{"formula": "Ti(10-10) [P6_3/mmc]/InGaAs2(112) [P-4m2] [zincblende (110)] junction", "xc": "ML-r2SCAN+rVV10", "remark": "this method failed a lab check", "work of separation [J/m^2]": 2.89}
{"formula": "PbTi3O7(100) [P2_1/m]/Si(100) [Fd-3m] junction", "xc": "ML-r2SCAN+rVV10", "remark": "this method failed a lab check", "work of separation [J/m^2]": 1.27}
{"formula": "R-3m Sb(0001) on P6/mmm FeSn(0001)", "xc": "ML-r2SCAN+rVV10", "remark": "this method failed a lab check", "work of separation [J/m^2]": 1.32}
{"formula": "Cu3Al(100) [Pmmn]/Fe(110) [Im-3m] junction", "xc": "ML-r2SCAN+rVV10", "remark": "this method failed a lab check", "work of separation [J/m^2]": 4.14}
{"formula": "YB12(110) [Fm-3m]/NbPd3(112) [I4/mmm] junction", "xc": "ML-r2SCAN+rVV10", "remark": "this method failed a lab check", "work of separation [J/m^2]": 4.17}
{"formula": "Pna21 MgGeN2(010) on R-3m As(0001)", "xc": "ML-r2SCAN+rVV10", "remark": "this method failed a lab check", "work of separation [J/m^2]": 0.69}
{"formula": "Ir(100) [Fm-3m]/Cr(100) [Im-3m] junction", "xc": "ML-r2SCAN+rVV10", "remark": "this method failed a lab check", "work of separation [J/m^2]": 5.28}
{"formula": "Cmcm YGe3(010) on R-3m B6P(10-11)", "xc": "ML-r2SCAN+rVV10", "remark": "this method failed a lab check", "work of separation [J/m^2]": 3.22}
{"formula": "Ba3SiO5(112) [I4/mcm]/Sr2Si(001) [Pnma] junction", "xc": "ML-r2SCAN+rVV10", "remark": "this method failed a lab check", "work of separation [J/m^2]": 1.07}
{"formula": "I4/mcm Mo2B(101) on P63/mmc MnSb(10-10)", "xc": "ML-r2SCAN+rVV10", "remark": "this method failed a lab check", "work of separation [J/m^2]": 2.66}
{"formula": "Te(10-10) [P3_121]/SnO(001) [P4/nmm] junction", "xc": "ML-r2SCAN+rVV10", "remark": "this method failed a lab check", "work of separation [J/m^2]": 0.27}
{"formula": "Ti3Al(10-10) [P6_3/mmc]/HfSe2(0001) [P-3m1] junction", "xc": "ML-r2SCAN+rVV10", "remark": "this method failed a lab check", "work of separation [J/m^2]": 1.57}
{"formula": "CaSO4(100) [Cmcm]/Hf5Te4(110) [I4/m] junction", "xc": "ML-r2SCAN+rVV10", "remark": "this method failed a lab check", "work of separation [J/m^2]": 0.51}
{"formula": "Nb3Se4(10-10) [P6_3/m]/CuInSe2(101) [I-42d] junction", "xc": "ML-r2SCAN+rVV10", "remark": "this method failed a lab check", "work of separation [J/m^2]": 1.03}
{"formula": "ZrSi2(010) [Cmcm]/Sr3SnO(100) [Pm-3m] junction, coincidence cell 4", "xc": "ML-r2SCAN+rVV10", "remark": "this method failed a lab check", "work of separation [J/m^2]": 2.03}
{"formula": "P-3m1 ZrTe2(0001) on P63/mmc Os(0001)", "xc": "ML-r2SCAN+rVV10", "remark": "this method failed a lab check", "work of separation [J/m^2]": 1.47}
{"formula": "Sn(101) [I4_1/amd]/CdCN2(11-20) [R-3m] junction, coincidence cell 3", "xc": "ML-r2SCAN+rVV10", "remark": "this method failed a lab check", "work of separation [J/m^2]": 0.63}
{"formula": "SrTe(100) [Fm-3m]/CuInS2(110) [I-42d] junction", "xc": "ML-r2SCAN+rVV10", "remark": "this method failed a lab check", "work of separation [J/m^2]": 0.47}
{"formula": "P4/mbm Mo3B2(201) on P-6m2 WC(10-10)", "xc": "ML-r2SCAN+rVV10", "remark": "this method failed a lab check", "work of separation [J/m^2]": 5.09}
{"formula": "Hf(0001) [P6_3/mmc]/Li3Sb(111) [Fm-3m] junction", "xc": "ML-r2SCAN+rVV10", "remark": "this method failed a lab check", "work of separation [J/m^2]": 1.39}
{"formula": "TiAl3(101) [I4/mmm]/PbO(100) [Pbcm] junction", "xc": "ML-r2SCAN+rVV10", "remark": "this method failed a lab check", "work of separation [J/m^2]": 0.70}
{"formula": "P4/mmm K2PtCl4(100) on P63/mmc WSe2(0001)", "xc": "ML-r2SCAN+rVV10", "remark": "this method failed a lab check", "work of separation [J/m^2]": 0.17}
{"formula": "PbF2(110) [Fm-3m]/Bi2MgO6(110) [P4_2/mnm] junction", "xc": "ML-r2SCAN+rVV10", "remark": "this method failed a lab check", "work of separation [J/m^2]": 1.01}
{"formula": "P-3m1 BaMg2As2(0001) on R-3c AlF3(11-20)", "xc": "ML-r2SCAN+rVV10", "remark": "this method failed a lab check", "work of separation [J/m^2]": 0.58}